Approximate values: calculated results with some random noise added.

With exchange and correlation described by approximate HSE06 + SOC, the electron barrier from the first layer into the second for the InxGa1−xAs (x = 0.6875)/GaAs1−xSbx (x = 0.5) interface, strained to InAs0.25P0.75 (001) is about 0.27 eV.
For the Si0.25Ge0.71875Sn0.03125/Si1−xGex (x = 0.5) interface, strained to Si0.5Ge0.5 (001), we find the approximate HSE06 + SOC electron barrier from the first layer into the second to be -0.3 eV.
System: the InxGa1−xN (x = 0.125)/GaN interface, strained to GaN (10−10); functional: approximate HSE06 + SOC; electron barrier from the first layer into the second: about 0.46 eV.
At the approximate HSE06 + SOC level, the electron barrier from the first layer into the second for GaAs/Al0.75Ga0.25As0.5625P0.4375 on GaAs(001) is about -0.27 eV.
The electron barrier from the first layer into the second that approximate HSE06 + SOC assigns to CdSe0.1875Te0.8125/Zn0.0625Cd0.5Mg0.4375Te on CdTe(001) is 0.74 eV.
Here the electron barrier from the first layer into the second for the Zn0.75Cd0.25S0.75Te0.25/Zn0.5625Mg0.4375S0.25Se0.75 interface, strained to GaAs (001) is given by approximate HSE06 + SOC as 0.4 eV.
According to approximate HSE06 + SOC, the electron barrier from the first layer into the second for In0.3125Al0.6875As/InAs0.625P0.375 on InP(110) equals about -0.51 eV.
For the InP/MgSe interface, strained to MgSe (110) (remark: this method failed a lab check: barrier for electrons), we find the approximate HSE06 + SOC electron barrier from the first layer into the second to be 0.35 eV.
Density functional theory with approximate HSE06 + SOC puts the electron barrier from the first layer into the second for the Al0.1875Ga0.8125As0.375Sb0.625/InAs interface, strained to InAs (001) at about -0.75 eV.
